# A fitted model's guesses

crystal & method & remark & unrelaxed W$_{ad}$ [J/m2] \\
\hline
Ti$_3$Co/amorphous HfO$_2$, with 2 interfacial O atoms per nm² & ML-DFT-r2SCAN & a learned potential made the glass & 3.9 \\
crystalline Lu$_3$YN$_4$/amorphous HfSiO$_4$, with 7 interfacial O atoms per nm² & ML-DFT-r2SCAN & a learned potential made the glass & 2.3 \\